{"formula": "Sr2O2(O2)", "sg": "C2/m", "xc": "ML-DFT-r2SCAN", "remark": "without LO-TO splitting", "highest Γ-point phonon frequency [cm⁻¹]": 946}